Surrogate-model predictions

ML-predicted r2SCAN+rVV10 run on orthorhombic NiB(010) on top of tetragonal In(110) finished: work of separation = 1.94 J/m²
ML-predicted r2SCAN+rVV10 run on cubic LaPb3(111) on top of hexagonal ThNi2(0001) finished: work of separation = 2.64 J/m²
ML-predicted r2SCAN+rVV10 run on cubic Li(100) on top of orthorhombic Ca2Sn(100) (remark: this method failed a lab check: work of separation) finished: work of separation = 0.97 J/m²
ML-predicted r2SCAN+rVV10 run on Fm-3m Ca(110) on Pnma NdBO3(011) (remark: this method failed a lab check: work of separation) finished: work of separation = 1.43 J/m²